Surrogate-model predictions for possibly hypothetical materials (not simulated directly).

orthorhombic copper monotelluride (001)/orthorhombic Li<sub>2</sub>PdO<sub>2</sub>(011) interface / ML-r2SCAN+rVV10 with HSE06 band edges (remark: this method failed a lab check) / n-type barrier height: 2.13 eV
cubic V<sub>3</sub>Sn(100)/trigonal silica(01-11) interface, lattice match 2 / ML-r2SCAN+rVV10 with HSE06 band edges (remark: this method failed a lab check) / n-type barrier height: 2.85 eV
trigonal titanium diselenide (0001)/orthorhombic ruthenium diphosphide (010) interface / ML-r2SCAN+rVV10 with HSE06 band edges (remark: this method failed a lab check) / n-type barrier height: 0.10 eV
cubic iridium(100)/cubic indium oxide (110) interface / ML-r2SCAN+rVV10 with HSE06 band edges (remark: this method failed a lab check) / n-type barrier height: -0.12 eV
body-centered tetragonal indium(101)/hexagonal potassium antimonide (0001) interface / ML-r2SCAN+rVV10 with HSE06 band edges (remark: this method failed a lab check) / n-type barrier height: -0.08 eV
Fm-3m TaN(100) on P2/c ScTaO4(110) / ML-r2SCAN+rVV10 with HSE06 band edges (remark: this method failed a lab check) / n-type barrier height: 1.04 eV
C49 zirconium disilicide (010)/tetragonal BaHfN<sub>2</sub>(001) interface / ML-r2SCAN+rVV10 with HSE06 band edges (remark: this method failed a lab check) / n-type barrier height: 0.88 eV
I4/mcm Ta2Ni(211) on R-3c LaAlO3(11-20) / ML-r2SCAN+rVV10 with HSE06 band edges (remark: this method failed a lab check) / n-type barrier height: 1.02 eV
tetragonal dihafnium silicide (101)/monoclinic scandium disilicate (010) interface / ML-r2SCAN+rVV10 with HSE06 band edges (remark: this method failed a lab check) / n-type barrier height: 1.66 eV
P-6m2 NbN(10-10) on I-42m Cu2CdSnS4(001) / ML-r2SCAN+rVV10 with HSE06 band edges (remark: this method failed a lab check) / n-type barrier height: 0.67 eV
δ-NbN(100)/rhombohedral cadmium cyanamide (01-12) interface / ML-r2SCAN+rVV10 with HSE06 band edges (remark: this method failed a lab check) / n-type barrier height: 1.24 eV
hexagonal magnesium(0001)/half-Heusler lithium zinc phosphide (110) interface / ML-r2SCAN+rVV10 with HSE06 band edges (remark: this method failed a lab check) / n-type barrier height: 0.77 eV
Pm-3n Nb3Pt(110) on R-3m Bi2Se3(0001) / ML-r2SCAN+rVV10 with HSE06 band edges (remark: this method failed a lab check) / n-type barrier height: -0.48 eV
hexagonal LaZn<sub>5</sub>(10-10)/orthorhombic barium zinc fluoride (010) interface / ML-r2SCAN+rVV10 with HSE06 band edges (remark: this method failed a lab check) / n-type barrier height: 0.83 eV
Fm-3m Al(100) on P-43m Cu3NbSe4(100) / ML-r2SCAN+rVV10 with HSE06 band edges (remark: this method failed a lab check) / n-type barrier height: 0.69 eV
hexagonal titanium monoselenide (10-10)/monoclinic CuNbO<sub>3</sub>(021) interface / ML-r2SCAN+rVV10 with HSE06 band edges (remark: this method failed a lab check) / n-type barrier height: 0.35 eV
tetragonal Nb<sub>3</sub>Si(110)/tetragonal copper aluminum disulfide (101) interface / ML-r2SCAN+rVV10 with HSE06 band edges (remark: this method failed a lab check) / n-type barrier height: 1.44 eV
orthorhombic platinum monogermanide (011)/perovskite yttrium scandate (100) interface / ML-r2SCAN+rVV10 with HSE06 band edges (remark: this method failed a lab check) / n-type barrier height: 2.83 eV
orthorhombic dimolybdenum carbide (010)/cubic barium fluoride (111) interface / ML-r2SCAN+rVV10 with HSE06 band edges (remark: this method failed a lab check) / n-type barrier height: 2.30 eV
tetragonal diiron boride (101)/rhombohedral cadmium chloride (0001) interface / ML-r2SCAN+rVV10 with HSE06 band edges (remark: this method failed a lab check) / n-type barrier height: 0.18 eV
cubic titanium carbide (100)/rhombohedral indium fluoride (01-12) interface / ML-r2SCAN+rVV10 with HSE06 band edges (remark: this method failed a lab check) / n-type barrier height: 0.95 eV
tetragonal ditantalum boride (001)/cubic boron arsenide (110) interface / ML-r2SCAN+rVV10 with HSE06 band edges (remark: this method failed a lab check) / n-type barrier height: 1.21 eV
tetragonal Ti<sub>5</sub>Se<sub>4</sub>(100)/PbFCl-type lanthanum fluorosulfide (001) interface / ML-r2SCAN+rVV10 with HSE06 band edges (remark: this method failed a lab check) / n-type barrier height: -0.24 eV
orthorhombic hafnium disilicide (010)/titanium dioxide (112) [I4<sub>1</sub>/amd] interface / ML-r2SCAN+rVV10 with HSE06 band edges (remark: this method failed a lab check) / n-type barrier height: 0.19 eV
Pm-3m ScPt3(110) on F-43m ZnS(111)B, fit 4 / ML-r2SCAN+rVV10 with HSE06 band edges (remark: this method failed a lab check) / n-type barrier height: 1.65 eV
fcc silver(111)/CdZrP<sub>2</sub>(110) [I-42d] interface / ML-r2SCAN+rVV10 with HSE06 band edges (remark: this method failed a lab check) / n-type barrier height: 0.72 eV
trigonal Sb<sub>2</sub>Te(0001)/tetragonal CuBSe<sub>2</sub>(110) interface / ML-r2SCAN+rVV10 with HSE06 band edges (remark: this method failed a lab check) / n-type barrier height: 1.27 eV
C2/c Pd5B2(100) on Pnma SrCaSi(100) / ML-r2SCAN+rVV10 with HSE06 band edges (remark: this method failed a lab check) / n-type barrier height: 0.52 eV
rock-salt neodymium monotelluride (100)/hexagonal aluminum nitride (11-20) interface / ML-r2SCAN+rVV10 with HSE06 band edges (remark: this method failed a lab check; 4f levels left out) / n-type barrier height: 2.16 eV
orthorhombic Zr<sub>3</sub>AlN(021)/hexagonal molybdenum ditelluride (0001) interface / ML-r2SCAN+rVV10 with HSE06 band edges (remark: this method failed a lab check) / n-type barrier height: 0.39 eV
cubic lanthanum monoselenide (100)/tetragonal zinc gallium selenide (100) interface, lattice match 2 / ML-r2SCAN+rVV10 with HSE06 band edges (remark: this method failed a lab check) / n-type barrier height: 0.65 eV
I4/mcm TiSb2(101) on I4/mcm TlInSe2(110) / ML-r2SCAN+rVV10 with HSE06 band edges (remark: this method failed a lab check) / n-type barrier height: 0.17 eV